At the ML-r2SCAN+rVV10 with HSE06 band edges level, ML MoS2 supported on As(01-12) (remark: this method failed a lab check) shows an electron barrier of 0.4 eV.
At the ML-r2SCAN+rVV10 with HSE06 band edges level, the hexagonal MoTe2(0001)/La2Si2O7(001) heterojunction shows a valence offset (film less substrate) of 2.3 eV.
At the ML-r²SCAN level, the (110) surface plane of potassium sodium manganese hydride (K2NaMnH6) in Fm-3m, No. 225 shows a work function of 2.5 eV.
According to ML-r2SCAN+rVV10 with HSE06 band edges, a Cu(111) coating on ilmenite-structured ZnTiO3(0001) has an electron barrier of 2.2 eV.
At the ML-r2SCAN+rVV10 level, a-Zn0.52Ge0.26Si0.22O1.48 (remark: a learned potential made the glass) shows a formation energy of -2.0 eV/atom.
According to ML-r2SCAN+D3, a-Te0.65Si0.3Ga0.05 (remark: a learned potential made the glass) has an estimated gap without tail states of 1.3 eV.
At the ML-r2SCAN+rVV10 level, cadmium tin selenide (CdSnSe2) in P3m1, No. 156 (T = 300 K) shows an isotopically pure lattice thermal conductivity of 1.6 W/(m K).
At the ML-r2SCAN+rVV10 with HSE06 band edges level, a TaN(11-20) (P-6m2)/Ba3SiO5(110) Schottky contact (remark: this method failed a lab check) shows an electron barrier of 1.4 eV.
According to an ML model of a dielectric-dependent hybrid with spin–orbit coupling, the PbSnO3/Na0.5Ag0.5SbO3 heterojunction on SrTiO3(001) (remark: this method failed a lab check) has an electron barrier from the first layer into the second of -1.7 eV.
According to ML-r²SCAN, amorphous Si76Ti24 oxide (remark: a learned potential made the glass) has a formation energy of -2.9 eV/atom.
At the ML-r²SCAN level, TiPd4In3 intermetallic in P4/mmm, No. 123 shows a shear modulus of 38 GPa.
At the ML-r2SCAN+rVV10 level, a Cd(0001) coating on X1 oxyorthosilicate-structured La2SiO5(100) (remark: this method failed a lab check) shows a work of separation of 0.7 J/m².
According to an ML model of a dielectric-dependent hybrid with spin–orbit coupling, the Sr0.5Ca0.5TiO3/BaZr0.5Ge0.5O3 heterojunction on LaInO3(001) (remark: this method failed a lab check) has an electron barrier from the first layer into the second of 2.1 eV.
According to ML-r2SCAN+rVV10, Rb2CeSn5Te3Se4 in C2/c, No. 15 has an estimated band gap of 0.1 eV.
At the ML-r²SCAN level, a dilute Sr dopant in Au in Fm-3m, No. 225 shows a heat of solution from its element of -1.4 eV.
According to ML-r²SCAN, a-Si0.71La0.19Sr0.1O1.81 (remark: a learned potential made the glass) has an estimated gap with tail states of 4.5 eV.
At the ML model of a dielectric-dependent hybrid with spin–orbit coupling level, the SrSnO3/YAl0.75Sc0.25O3 heterojunction on K0.5Na0.5NbO3(001) (remark: this method failed a lab check) shows an electron barrier from the first layer into the second of 2.9 eV.
At the ML-HSE06 with spin–orbit coupling level, the InAsP (P content 18.75%)/AlGaSb (Al content 18.75%) heterojunction on GaSb(001) (remark: this method failed a lab check) shows an electron barrier from the first layer into the second of 0.9 eV.
At the ML-r2SCAN+rVV10 level, the (111) surface plane of Ba4P2S in Cc, No. 9 shows a surface energy of 0.7 J/m2.
According to ML-r²SCAN, the (210) surface plane of lutetium osmium silicide (LuOsSi2) in Pnma, No. 62 has a surface energy of 1.8 J/m2.
According to ML-r2SCAN+rVV10 with HSE06 band edges, Mo(110) on CaF2(111) (fluorite structure) has an electron barrier of 3.2 eV.
At the ML-r²SCAN level, K2Cr2HAsO10 in P3_2, No. 145 (temperature: 300) shows a mean lattice thermal conductivity with one isotope of each element at 300 K by the Boltzmann equation in r2SCAN of 0.7 W/(m K).
At the ML-r²SCAN level, La9Y6Ga35Ni4Ru6 in Cmmm shows a bulk modulus of 94 GPa.
According to ML-r²SCAN, Ni2RuAl3 intermetallic in P4/mmm, No. 123 has an estimated band gap of 0.0 eV.
At the ML-r2SCAN+rVV10 level, Rb3PSe4 in Pnma, No. 62 shows a formation energy of -1.1 eV/atom.
At the ML-r2SCAN+U and HSE06 level, Fr3Mg4Mn4NiO12 in P-3m1, No. 164 shows a static dielectric constant of 11.
At the ML-r²SCAN level, amorphous silicon boron oxynitride (Si0.57B0.43O0.784N0.668) (remark: a learned potential made the glass) shows a static dielectric constant of 5.0.
At the ML-r²SCAN level, amorphous Si61Al39 oxynitride with 14% N (remark: a learned potential made the glass) shows a static dielectric constant of 6.0.
At the ML-r²SCAN level, NaLaP2O7 in P2_1, No. 4 (T = 300 K) shows an isotopically pure lattice thermal conductivity of 1.2 W/(m K).
According to ML-r2SCAN+rVV10, the (011) surface plane of K2MoOF5 in Pnma, No. 62 has a surface energy of 0.3 J/m2.
At the ML-r²SCAN level, the (110) surface plane of silver chromium tin selenide (AgCrSnSe4) in Imma, No. 74 shows a surface energy of 0.4 J/m2.
According to ML-r²SCAN, Co0.87Mo0.07B0.06 amorphous alloy (remark: a learned potential made the glass) has a formation energy of 0.1 eV/atom.